Estimated by a model fitted to DFT

Calculations on the NaI(110)/BiFeO3(11-20) interface with estimated r²SCAN+rVV10 yield a W_sep of 0.6 J/m^2. Calculations on the Ta2B(001)/CoB(110) interface with estimated r²SCAN+rVV10 yield a W_sep of 5.8 J/m^2. With estimated r²SCAN+rVV10, we obtain for the ZrAl3(101)/SrMg2As2(0001) interface (remark: this method failed a lab check: work of separation) a W_sep of 1.2 J/m^2. With estimated r²SCAN+rVV10, we obtain for the MnAl(201)/RbErO2(10-14) interface (remark: this method failed a lab check: work of separation) a W_sep of 1.2 J/m^2. With estimated r²SCAN+rVV10, we obtain for the Ac(100)/GaSb(100) interface (remark: this method failed a lab check: work of separation) a W_sep of 2.2 J/m^2. Calculations on the Be(0001)/SrSnO3(010) interface with estimated r²SCAN+rVV10 (remark: this method failed a lab check: work of separation) yield a W_sep of 2.5 J/m^2. With estimated r²SCAN+rVV10, we obtain for the monoclinic BiVO4(110)/MgGeN2(100) interface a W_sep of 1.5 J/m^2. With estimated r²SCAN+rVV10, we obtain for the W2C(101)/LiPd(10-11) interface a W_sep of 3.1 J/m^2. Calculations on the MnPt(001)/TaSi2(0001) interface with estimated r²SCAN+rVV10 yield a W_sep of 4 J/m^2. Calculations on the Rh2P(100)/RuSb2(010) interface with estimated r²SCAN+rVV10 (remark: this method failed a lab check: work of separation) yield a W_sep of 3 J/m^2. Calculations on the ThIr5(0001)/Sr2ZnN2(001) interface with estimated r²SCAN+rVV10 (remark: this method failed a lab check: work of separation) yield a W_sep of 2.2 J/m^2. Calculations on the NiSi(011)/Al(100) interface with estimated r²SCAN+rVV10 yield a W_sep of 2.3 J/m^2.